* CrVO4-type InVO4(011)/tetragonal AgTaF6(001) interface: ML-r2SCAN+rVV10 (remark: this method failed a lab check) work of separation 0.70 J/m²
* film of orthorhombic GeAsSe(001) on hexagonal MoTe2(0001): ML-r2SCAN+rVV10 with HSE06 band edges valence offset (film less substrate) -0.88 eV
* LaIr3B (space group Cm), (021) surface: ML-RPBE adsorption energy of C by RPBE 1.13 eV
* Ni4RhH4 (space group I4/m, no. 87): ML-DFT (PBEsol) estimated band gap 0.00 eV